## Ti3Zn2Ga (Cmmm), (110) surface
ML-DFT (PBEsol) results
specific surface energy: 1.99 J/m²